# Output of a DFT surrogate for materials that may not exist

ML-r²SCAN predicts that ordered Cd1.5Hg1.5SnP2Se2 [P-1, No. 2] has a bulk modulus of 51.1 GPa.